Properties predicted by machine learning for materials that may not exist:

formula & space group & system & theory & remark & result \\
\hline
NbAu2/4H-SiC(0001) & - & - & ML-r2SCAN with HSE06 band edges & this method failed a lab check & φ_Bn 1.51 eV \\
GaMgNi22RuSr2 & P-6, #174 & - & ML-r2SCAN & - & shear modulus μ 68 GPa \\
Cu3Y2 & Cmcm, #63 & (010) surface plane & ML-RPBE & - & RPBE E_ad(CH3) 0.39 eV \\
Nb(110) deposited on Sc2O3(110) & - & - & ML-r2SCAN+rVV10 & this method failed a lab check & work of separation W_sep 1.69 J m-2 \\
interface of GaAs1−xSbx (x = 0.4375) with In0.75Ga0.25As0.0625P0.9375 (substrate: In0.0625Ga0.9375As(001)) & - & - & ML-HSE06 with spin–orbit coupling & this method failed a lab check & barrier height for holes going from the first layer to the second layer 0.89 eV \\
benitoite-type BaTiSi3O9(0001)/trigonal Si3N4(10-10) & - & - & ML-r2SCAN+rVV10 with HSE06 band edges & - & barrier height for holes going from the film to the substrate -1.47 eV \\
CaRb2Se4U & P2/m, #10 & - & ML-r2SCAN & - & m_h 2.12 m0 \\
amorphous Si57Al33La10 oxynitride with 8% N & - & - & ML-HSE06 & a learned potential made the glass & predicted bandgap with tail states 4.92 eV \\